Machine-learned estimates follow: all values approximate what the named method would give, and none is a calculation or measurement. Some random noise has been added.

We report the estimated HSE06 interstitial binding energy (relative to the existing neutral cluster and a distant neutral interstitial, positive if bound) for Ge (germanium) containing interstitial vanadium attached to a vacancy with four Ga on neighbouring lattice sites as 2.82 eV.
In estimated HSE06, the binding energy (positive if they attract) (between neutral defects) associated with tellurium incorporated on the oxygen sublattice paired with the vanadium interstitial in cubic MgO (Fm-3m, no. 225) is about 1.2 eV.
[estimated HSE06] The defect-pair binding energy for the nearest-neighbour configuration of the selenium-on-S substitution and the molybdenum adatom in tungsten disulfide monolayer (remark: all defects neutral) is about 1.10 eV.
Estimated HSE06 puts the association energy (positive = bound) for neutral defects for a complex of a Zr interstitial defect and substitutional Ta (Zr_i–Ta_Ge) in Ge at about 1.7 eV.
